# Surrogate-model predictions for known or invented materials (not calculations)

* Nd2SiMo3O14 (C2/m): ML-r²SCAN electronic permittivity 3.54
* α-Ho2Si2O7: ML-r²SCANh electronic permittivity 3.20
* ordered BeSnSb0.5P1.5 (C2): ML-r²SCAN electronic permittivity by r2SCAN 11.6
* YLu3Sc4O12 (I-4m2): ML-HSE06 electronic permittivity 3.92
* TlScO3 (R3c): ML-r²SCAN electronic permittivity by r2SCAN 5.56
* K9Zn5TlTe5 (I-4): ML-r²SCAN electronic permittivity by r2SCAN 5.83
* Ge6H6Li2N6 (C2/m): ML-HSE06 electronic permittivity 4.03
* SrThN2 (R-3m): ML-HSE06 electronic permittivity 6.46
* CaB12Pb6O25 (P-1): ML-HSE06 electronic permittivity 3.33
* AlZnSnF7 (Pnna): ML-r²SCAN electronic permittivity by r2SCAN 2.61
* YP3O9 (P21/m): ML-r²SCAN electronic permittivity 2.52
* Ba3TiSnO7 (I4mm): ML-r²SCAN electronic permittivity by r2SCAN 4.52
* LiBaSb (Pnma): ML-HSE06 electronic permittivity 8.8
* Zr7ScAlHg7O24 (P3m1): ML-r²SCANh electronic permittivity 5.08
* ScSnF7 (P-1): ML-HSE06 electronic permittivity 2.17
* Li5Ta6Nb9O40 (Pbcm): ML-r²SCAN electronic permittivity by r2SCAN 4.79